These calculated values have been blurred a little, so none is exact

approximate HSE06 gives Ga-vacancy-assisted migration of Ga-site Mg in β-Ga2O3 (charge state -4) (remark: The guest and the vacancy have formal charges of one sign, so they may repel, and be kept together only by the definition) a migration barrier (along [0 1 0]) of 2.46 eV.
approximate HSE06 predicts that a complex of a Si atom occupying a Zr lattice site and an Al atom occupying a Zr lattice site (Si_Zr–Al_Zr) in monoclinic ZrO2 (P2_1/c) (remark: the host may rearrange around Al_Zr–Si_Zr(+1)) has a transition level below conduction band (+1/0) of 4.32 eV.
approximate HSE06 gives an O atom occupying a F lattice site (O_F) in cubic CaF2 a transition level above valence band (0/-1) of 4.06 eV.
approximate HSE06 predicts that Mg on B's site next to a vacancy of N in BN (F-43m) (remark: v_N can rearrange into a lower defect) has a binding energy (positive if they attract) (Mg_B(-1) + v_N(-1) → Mg_B–v_N(-2)) of 2.65 eV.
approximate HSE06 predicts that O on S's site next to Re on Mo's site in 2H-MoS2 (P63/mmc) has a transition level above valence band (+1/0) of 1.05 eV.
approximate HSE06 gives interstitial H next to interstitial N in wurtzite GaN (P63mc) a transition level above valence band (+2/+1) of -0.15 eV.
approximate HSE06 predicts that Al on Y's site next to N on O's site in cubic Y2O3 (Ia-3) has a binding energy (positive if they attract) (Fermi level at the host's own trapped hole's level) of 0.85 eV.
approximate HSE06 gives N on O's site next to Y on Hf's site in monoclinic HfO2 (P21/c) a binding energy (positive if they attract) (N_O(-1) + Y_Hf(-1) → N_O–Y_Hf(-2)) of -0.03 eV.
approximate HSE06 predicts that P on Ge's site in alpha-quartz GeO2 (P3121) (remark: the host may rearrange around P_Ge(-1)) has a transition level above valence band (+1/-1) of 5.08 eV.
approximate HSE06 predicts that C on Si's site next to interstitial H in alpha-quartz SiO2 (P3221) has a binding energy (positive if they attract) (C_Si(0) + H_i(+1) → C_Si–H_i(+1)) of 1.46 eV.
approximate HSE06 predicts that a vacancy of W next to interstitial H in 2H-WS2 (P63/mmc) has a binding energy (positive if they attract) (v_W(-2) + H_i(0) → v_W–H_i(-2)) of 2.85 eV.
approximate r2SCAN predicts that La migration by the vacancy mechanism in InP (F-43m) (zinc-blende, on In's site, paired with a vacancy of In, charge -3) (remark: The r2SCAN search in 216 sites also met a path whose top is at only about 1.9 eV) has a migration barrier (in all three dimensions) of 2.17 eV.